# Properties predicted by machine learning for materials that may not exist (not first-principles results)

ML-r2SCAN+rVV10 run on amorphous 63.9SiO2-17La2O3-12.9P2O5-6.1Al2O3 (mol%) (remark: a learned potential made the glass) finished: formation energy relative to the pure elements = -3.11 eV/atom
ML-r2SCAN with HSE06 band edges run on tungsten mononitride/silicon(110) metal-semiconductor junction, with interfacial Sr (remark: this method failed a lab check) finished: electron barrier height = 0.30 eV
ML-r²SCAN run on cubic Sc4GeAs3 (Pm-3m, #221) finished: bulk elastic modulus = 88 GPa
ML-r²SCAN run on amorphous 83SiO2-17SrO (mol%) (remark: a learned potential made the glass) finished: energy of formation (E_form) = -2.99 eV/atom
ML-HSE run on amorphous Ge30As17Se53 (remark: a learned potential made the glass) finished: predicted bandgap energy with band tails omitted = 1.99 eV
ML-r2SCAN+U run on monoclinic Cu9Mn12DyYb2O36 (C2/m, #12) finished: Drude plasma energy ħΩ_p = 0.98 eV
ML-r²SCAN run on ErGa3/SiGe(001) metal-semiconductor junction finished: energy per unit interface area = 0.54 J/m²
ML-r²SCAN run on LaIrB (P63mc) finished: formation energy per atom = -0.69 eV/atom